cubic NSc₃Zr in Pm3̄m, no. 221, (211) face
functional: ML-GGA-PBEsol
work function: 3.18 eV

P6₃mc InN(0001)A on top of P4/nmm BaZrN₂(001)
functional: ML-r²SCAN+rVV10 with HSE06 band edges
valence band discontinuity ΔE_v (positive if higher in InN): -0.30 eV

cubic AgCu₇Ir₂PTe₄ in Fd3̄m, no. 227
functional: ML-r²SCAN
plasma energy: 2.67 eV

triclinic silver dichromate in P1̄, no. 2, (100) face, from the bulk band edges
functional: ML-HSE
ionization energy: 7.84 eV

amorphous 51SiO₂-41GeO₂-8TeO₂ (mol%)
functional: ML-r²SCAN+rVV10
remark: a learned potential made the glass
Young modulus: 55 GPa

monoclinic Al₂NpY₃ in C2/m, no. 12
functional: ML-r²SCAN
predicted VBM–CBM gap: 0.00 eV

Fm-3m PbTe(110) on P-3m1 Ge2Sb2Te5(0001)
functional: ML-r²SCAN+rVV10
remark: this method failed a lab check
work of separation per unit area: 0.36 J m-2

tetragonal Al₄CuInSe₈ in P4̄2m, no. 111, (001) face, from the bulk band edges
functional: ML-r²SCAN+rVV10
ionization energy: 5.33 eV

monoclinic As₂Hg in C2/m, no. 12, (512̄) face
functional: ML-r²SCAN
specific surface energy: 0.28 J m-2

NaYAgScO4 in P21/m, (10-1) surface, from the bulk band edges
functional: ML-r²SCAN
ionization energy: 4.81 eV

orthorhombic Hf₄K₁₂Mo₁₂O₅₁Sr in Pmn2₁, no. 31
functional: ML-r²SCAN
formation energy from the elements: -2.53 eV atom⁻¹

Pmn21 Cu2HgSiS4(010) on P42/nmc HfO2(100)
functional: ML-r²SCAN+rVV10 with HSE06 band edges
valence band discontinuity ΔE_v (positive if higher in Cu₂HgSiS₄): 2.12 eV

orthorhombic Hf₃Ni₂Si₃ in Cmcm, no. 63
functional: ML-HSE
predicted VBM–CBM gap: 0.00 eV

C6H7IN2S in Cm
functional: ML-r²SCAN+rVV10
rigidity modulus: 4.9 GPa

Tl2Se3 in Cc
functional: ML-r²SCAN
formation energy from the elements: -0.27 eV atom⁻¹

monolayer GeS on Ir(111)
functional: ML-r²SCAN+rVV10
work of adhesion W_adh for rigid separation: 2.16 J m-2

monoclinic Li₂NaO₄Ta in C2/c, no. 15
functional: ML-r²SCAN
B_0: 90 GPa

monoclinic F₅K₂OV in Cm, no. 8, (512̄) face
functional: ML-r²SCAN+rVV10
ionization energy: 7.73 eV

amorphous 70.1ZnO-29.9Ta₂O₅ (mol%)
functional: ML-r²SCAN+rVV10
remark: a learned potential made the glass
Young modulus: 92 GPa

Nb2SbTe4Au7S7 in Cmm2
functional: ML-r²SCAN+rVV10
rigidity modulus: 13.0 GPa

trigonal Co₂Sn₂Te in P3̄m1, no. 164, (101̄3) face
functional: an ML model of the study of adsorption in HSE06 (starting from r²SCAN's structures)
energy of hydrogen adsorption with the Heyd–Scuseria–Ernzerhof (HSE06) functional: -0.32 eV

Cmcm Ta3N5(001) on Pm-3m BaSnO3(110)
functional: ML-r²SCAN+rVV10 with HSE06 band edges
valence band discontinuity ΔE_v (positive if higher in Ta₃N₅): 1.96 eV

tetragonal InLaY₆ in P4/mmm, no. 123, (001) face
functional: ML-RPBE
E_ad of H using RPBE: -0.81 eV

triclinic Br₂H₁₄Mn₁₅N₂O₃ in P1̄, no. 2
functional: ML-HSE
predicted VBM–CBM gap: 2.33 eV